{"compound": "LaY3InGa3Cu6Ir2", "space_group": "P3m1", "method": "ML-r2SCAN", "E_form [eV atom⁻¹]": -0.5}
{"compound": "Cu (001) bonded to Ti-terminated aluminium diboride-structured TiB2 (0001)", "method": "ML-r2SCAN+rVV10", "remark": "this method failed a lab check", "work of separation [J m-2]": 4.4}